Estimates, from a fitted model

# ML-estimated formation energy [eV atom⁻¹]; ML-estimated thermal conductivity [W/m·K]; ML-estimated fusion temperature [kelvin]
MgTm2O4 | -3.7, 3.91, 2400
Na8SnS6 | -1.2, 1.67, 1100
AgH2N | 0.08, 2.10, 500
Pt5Au | 0.04, 48.6, 1700
As4Mo3 | -0.31, 6.7, 1700
Cu0.3Mg0.7O | -2.4, 8.6, 2100
Cu5Sn3 | -0.05, 63, 900
NaAs3 | -0.19, 1.69, 690
TlAg9S5 | -0.14, 0.219, 990
Li8GeSe6 | -1.2, 1.99, 1200
SbAu3Cl14 | -0.49, 1.11, 380
ZnPd7 (Fm-3m, #225) | -0.18, 53, 1600
K5Al3H14 | -0.30, 3.29, 750
Sr3TmGaIr6Au4 | -0.46, 11.1, 1700
EuH3 | -0.55, 4.91, 960
BiS0.83Se0.17I | -0.39, 0.63, 810
As2PtO7 (P21/c, #14) | -1.1, 12.0, 1100
HoClS | -2.5, 2.40, 1500
Ca3B2S6 | -1.5, 2.23, 1200
Na2CoO2 | -1.5, 3.87, 1300
Cd0.97Zn0.03Te | -0.51, 3.52, 1300
FeAu6ClO10 | -0.42, 4.50, 1100
CaPb4O5 | -1.6, 1.96, 1200
CsAsO3 | -1.8, 1.71, 890